Surrogate-model predictions

1. ZnSe, diffusion of selenium-site sulfur via selenium vacancies, charge state +1: ML-predicted r2SCAN migration barrier 1.92 eV
2. GeO2 (P3121, #152), bismuth diffusing interstitially, α-quartz, charge state +1: ML-estimated r2SCAN migration barrier 0.95 eV
3. Si2N2O (Cmc21, #36), iron diffusing interstitially, orthorhombic, charge state +3: surrogate r2SCAN migration barrier 0.72 eV
4. ZnTe, palladium diffusing interstitially, charge state +2: surrogate r2SCAN migration barrier 0.64 eV
5. MgO, chlorine diffusing interstitially, charge state -1: estimated r2SCAN migration barrier 1.63 eV
6. ordered Hf0.5Zr0.5O2 (Pc, #7), silicon diffusing interstitially, ordered ferroelectric, charge state -2: estimated r2SCAN migration barrier 0.96 eV
7. TiO2 (P42/mnm, #136), hydrogen diffusing interstitially, rutile, charge state -1: ML-r2SCAN migration barrier 0.85 eV
8. CoSi2 (Fm-3m, #225), diffusion of silicon-site silver via silicon vacancies, fluorite-type: surrogate r2SCAN migration barrier 1.88 eV
9. TiN (Fm-3m), Au migration by the vacancy mechanism, rock-salt, on N's site, paired with a vacancy of N: ML-estimated r2SCAN migration barrier 3.42 eV
10. Al2O3 (C2/m, #12), ruthenium diffusing interstitially, θ-phase, charge state +2: ML-r2SCAN migration barrier 1.24 eV
11. Si (Fd-3m), N migration by the interstitial mechanism, diamond-cubic, charge 0: ML-estimated HSE06 migration barrier 1.04 eV
12. ZrO2 (P21/c, #14), diffusion of zirconium-site carbon via zirconium vacancies, monoclinic, charge state -4: ML-predicted r2SCAN migration barrier 3.48 eV
13. HfO2 (Pca21, #29), iron diffusing interstitially, polar orthorhombic, charge state +1: ML-predicted r2SCAN migration barrier 2.21 eV
14. Ge (Fd-3m), Mn migration by the interstitial mechanism, diamond-cubic, charge +2: surrogate r2SCAN migration barrier 0.48 eV
15. CaF2 (Fm-3m, #225), zirconium diffusing interstitially, fluorite-type, charge state +2: ML-predicted r2SCAN migration barrier 2.43 eV
16. BN (F-43m), Cr migration by the interstitial mechanism, zinc-blende, charge +1: surrogate r2SCAN migration barrier 1.75 eV
17. SiC (P63mc, #186), diffusion of carbon-site cadmium via carbon vacancies, 4H, charge state +2: ML-predicted HSE06 migration barrier 4.11 eV
18. ZnS (F-43m, #216), beryllium diffusing interstitially, zinc-blende, charge state +2: ML-HSE06 migration barrier 0.83 eV
19. HfSiO4 (I41/amd), Ru migration by the interstitial mechanism, zircon-type, charge 0: ML-estimated r2SCAN migration barrier 1.1 eV
20. In2O3 (Ia-3, #206), tin diffusing interstitially, bixbyite, charge state +2: ML-HSE06 migration barrier 1.45 eV
21. ZnO, diffusion of zinc-site rhenium via zinc vacancies, charge state -2: estimated HSE06 migration barrier 1.63 eV
22. CdTe (F-43m), F migration by the vacancy mechanism, zinc-blende, on Te's site, paired with a vacancy of Te, charge +1: ML-r2SCAN migration barrier 1.6 eV
23. SiO2 (P3221, #154), arsenic diffusing interstitially, α-quartz, charge state 0: ML-predicted r2SCAN migration barrier 0.65 eV
24. Y2O3 (Ia-3, #206), germanium diffusing interstitially, bixbyite, charge state +2: ML-predicted r2SCAN migration barrier 1.52 eV
25. Cu2O (Pn-3m, #224), argon diffusing interstitially, cuprite, charge state 0: ML-r2SCAN migration barrier 0.29 eV
26. LiTaO3 (R3c), Mn migration by the interstitial mechanism, rhombohedral, charge +2: ML-predicted r2SCAN migration barrier 1.36 eV
27. GaAs (F-43m), Sn migration by the interstitial mechanism, zinc-blende, charge +4: surrogate r2SCAN migration barrier 1.86 eV
28. ordered In0.5Ga0.5As (P-4m2, #115), silver diffusing interstitially, ordered zinc-blende, charge state +2: ML-r2SCAN migration barrier 0.54 eV
29. InP (F-43m), Ni migration by the interstitial mechanism, zinc-blende, charge +2: surrogate r2SCAN migration barrier 0.95 eV
30. BeO (P63mc, #186), boron diffusing interstitially, wurtzite, charge state +1: surrogate r2SCAN migration barrier 1.26 eV
31. Ni, diffusion of nickel-site sulfur via nickel vacancies: ML-predicted r2SCAN migration barrier 1.1 eV
32. WSe2 (P63/mmc, #194), tin diffusing interstitially, bulk 2H, charge state 0: ML-estimated r2SCAN migration barrier 1.25 eV